Estimates for ideal, clean interfaces

When V₃Si(100) (Pm-3n) on SnO₂(110) (P4₂/mnm) is calculated with estimated r2SCAN+rVV10 (remark: this method failed a lab check: work of separation), the ideal work of separation is 2.9 J m⁻².
When TiN(100) (Fm-3m) on TbNiSb(100) (F-43m) is calculated with estimated r2SCAN+rVV10 (remark: this method failed a lab check: work of separation), the ideal work of separation is 1.6 J m⁻².